Throughout this document, values are a machine-learned model's estimates of what the named functional would produce, not calculations or measurements. Some random noise has been added.

For a defect pair of substitutional Ta and Cr in an interstitial position (Ta_Si–Crᵢ) in Si, estimated HSE gives the association energy for neutral defects (> 0 is attractive) as 1.6 eV.
Based on estimated HSE, the pair binding energy (energy released on pairing) for neutral pair from neutral constituents for the Pd_Ge–Cu_i complex in zinc-blende Si0.5Ge0.5 (an ordered alloy) is estimated at 1.9 eV.
Using estimated HSE, we find that the trapping energy (energy released when the neutral cluster binds one more neutral interstitial) for diamond cubic Si containing a single titanium interstitial attached to the dopant-decorated vacancy S4V is 0.8 eV.
The E_bind for neutral defects (energy released on pairing) for Ni at the Si position paired with Se at the Si position (Ni(Si)–Se(Si)) in zinc blende GeSi (ordered alloy structure), according to estimated HSE, is 1.8 eV.
The estimated HSE data give the E_bind (positive means attraction) for neutral defects for a H-for-Si substitution paired with Zr at an interstitial site in zinc-blende SiGe (ordered alloy structure) as about 2.9 eV.
Note on a hydrogen–magnesium defect pair (Hᵢ–Mg_Ge) in diamond-cubic Ge (Fd-3m): complex binding energy (positive means attraction) for neutral defects with estimated HSE is 1.8 eV.
In the estimated HSE description of a single SV defect in diamond cubic silicon with interstitial cobalt attached, the trapping energy (energy released when the neutral cluster binds one more neutral interstitial) is 3.7 eV.
Here the trap binding energy (last interstitial only, all species neutral, positive if trapped) for an interstitial zirconium atom added to a vacancy decorated with three Bi on adjacent substitutional sites in diamond-cubic Ge (Fd-3m) is given by estimated HSE as 1.31 eV.
Applied to the Au-Sc pair (Au(i)–Sc(Ge)) in zinc blende Si0.5Ge0.5 (alloy with ordered site occupancy), estimated HSE gives the binding energy (positive if they attract) (between neutral defects) as 2.7 eV.
The table lists the estimated HSE interstitial-to-cluster binding energy for the chlorine interstitial held at a monovacancy with two B substituted in its first shell in α-Ge (remark: all defects neutral) as 3.93 eV.
For reference, the estimated HSE overall cluster binding energy (all species neutral, positive when more stable than the fully separated parts) for a vacancy decorated with one In and three Si on adjacent substitutional sites in diamond-cubic Ge (Fd-3m) is 1.66 eV.
If you need the binding energy (positive if they attract) (between neutral defects) for the complex formed by a substitutional Ti impurity and a substitutional Mo impurity (TiSi–MoSi) in diamond cubic silicon (Fd-3m, No. 227), estimated HSE gives 1.7 eV.
The estimated HSE number for the total complex binding energy (summed formation energies of the neutral constituents minus that of the neutral cluster) of a dopant-vacancy complex of composition GeTeV in diamond cubic silicon (Fd-3m) is 3.3 eV.
